# Estimates from a network trained on simulations for possibly hypothetical materials (not first-principles results)

formula; space group; theory; remark; result
amorphous Si82C18 at 2.285 g/cm³; -; ML-r²SCAN+rVV10; a learned potential made the glass; Young's modulus 127 GPa
amorphous La58As34Ti4Sc4 oxynitride with 30% N; -; ML-HSE06; a learned potential made the glass; estimated gap with tail states 3.67 eV
monoclinic lithium scandium chloride (LiScCl4); #10; ML-r2SCAN; -; mean electron mass 2.03 m_e
amorphous La49Bi36Te15 oxide; -; ML-r²SCAN with HSE06's shift; "a learned potential made the glass; this method failed a lab check"; estimated Tauc gap 3.38 eV
ZnWO4(010)/CaCN2(01-12) interface; -; ML-r²SCAN+rVV10 with HSE06 band edges; -; valence offset (film less substrate) -2.11 eV
cubic SrLaNiTaO6; #216; ML-HSE06; -; estimated band gap 4.97 eV
amorphous Sb10Si13Sn77; -; ML-r²SCAN+rVV10; a learned potential made the glass; formation energy 0.17 eV/atom
amorphous P12As8Te80; -; ML-r²SCAN with HSE06's shift; "a learned potential made the glass; this method failed a lab check"; estimated Tauc gap 0.52 eV
CoSi2(111)–WSi2N4 monolayer interface; -; ML-r²SCAN+rVV10 with HSE06 band edges; this method failed a lab check; electron barrier 1.93 eV
orthorhombic Zr6Te2N(120) slab; #31; ML-r2SCAN; -; surface energy 1.33 J/m2
CoSi2(111)–SnO monolayer interface; -; ML-r²SCAN+rVV10 with HSE06 band edges; this method failed a lab check; electron barrier 1.58 eV
orthorhombic Ti-Mn-Cu compound Ti4Mn3Cu; #47; ML-r2SCAN; -; phonon-limited resistivity at 300 K 25.1 μΩ cm